crystal; space group; method; hole mass [m_e]
Y2IrAlH12; R3m; ML-r²SCAN; 1.2